Surrogate-model predictions

{"formula": "rock-salt TiC", "case": "germanium–vacancy pair moving on the titanium sublattice", "xc": "surrogate r2SCAN meta-GGA", "migration barrier [eV]": 4.86}
{"formula": "2H-AlN", "case": "Re_Al-Zn_Al associate", "xc": "ML-estimated HSE06 hybrid DFT", "pair binding energy (neutral pair from neutral constituents, isolated defects minus complex) [eV]": 3.1}
{"formula": "monoclinic HfO2", "case": "Cd_Hf-Li_i associate", "xc": "ML-predicted HSE06 hybrid DFT", "pair binding energy (E_F at the CBM, isolated defects minus complex) [eV]": 0.5}
{"formula": "alpha-Al2O3", "case": "Cl_O-Ta_Al associate", "xc": "ML-HSE06 hybrid DFT", "remark": "shallow levels aren't counted", "ε(2+/1+) − E_v [eV]": 5.14}
{"formula": "4H-SiC", "case": "B_Si-Bi_C associate", "xc": "ML-predicted HSE06 hybrid DFT", "remark": "shallow levels aren't counted", "ε(2+/1+) − E_v [eV]": 0.13}
{"formula": "β-Ga2O3", "sg": "C2/m", "case": "Be_i-Mn_i associate", "xc": "ML-HSE06 hybrid DFT", "remark": "shallow levels aren't counted", "ε(2+/0) − E_v [eV]": 3.96}
{"formula": "zinc-blende GaAs", "sg": "F-43m", "case": "Ge on Ga's site next to interstitial Li", "xc": "estimated HSE06 hybrid DFT", "pair binding energy ((Ge_Ga-Li_i)•• formed from Ge_Ga• + Li_i•, isolated defects minus complex) [eV]": -0.36}
{"formula": "rutile TiO2", "case": "interstitial palladium (Pd_i) diffusion, +4 charge state", "xc": "ML-estimated r2SCAN meta-GGA", "migration barrier [eV]": 1.67}
{"formula": "bixbyite In2O3", "sg": "Ia-3", "case": "S on O's site next to Si on In's site", "xc": "ML-HSE06 hybrid DFT", "remark": "shallow levels aren't counted", "ε(7+/5+) − E_v [eV]": 0.43}
{"formula": "alpha-quartz SiO2", "sg": "P3221", "case": "Li on Si's site next to Y on Si's site", "xc": "estimated HSE06 hybrid DFT", "pair binding energy ((Li_Si-Y_Si)′′′′ formed from Li_Si′′′ + Y_Si′, isolated defects minus complex) [eV]": -1.75}
{"formula": "monoclinic ZrO2", "sg": "P21/c", "case": "Cd on Zr's site next to interstitial Fe", "xc": "estimated HSE06 hybrid DFT", "remark": "shallow levels aren't counted", "ε(3+/2+) − E_v [eV]": 0.37}
{"formula": "Cu2O", "sg": "Pn-3m", "case": "P on O's site next to P on O's site", "xc": "estimated HSE06 hybrid DFT", "pair binding energy (E_F at midgap, isolated defects minus complex) [eV]": 0.58}
{"formula": "garnet Y3Al5O12", "case": "interstitial selenium (Se_i) diffusion, +2 charge state", "xc": "ML-predicted r2SCAN meta-GGA", "migration barrier [eV]": 1.17}
{"formula": "diamond cubic Si", "sg": "Fd-3m", "case": "Ag on Si's site next to S on Si's site", "xc": "estimated HSE06 hybrid DFT", "pair binding energy (E_F at the CBM, isolated defects minus complex) [eV]": 2.25}
{"formula": "ZrSiO4", "sg": "I41/amd", "case": "Ba_Si-P_O associate", "xc": "ML-predicted HSE06 hybrid DFT", "remark": "shallow levels aren't counted", "ε(3+/1+) − E_v [eV]": 2.42}
{"formula": "2H-MoS2", "sg": "P63/mmc", "case": "Hf on Mo's site next to Se on S's site", "xc": "surrogate HSE06 hybrid DFT", "pair binding energy ((Hf_Mo-Se_S)′′ formed from Hf_Mo′′ + Se_S×, isolated defects minus complex) [eV]": -0.01}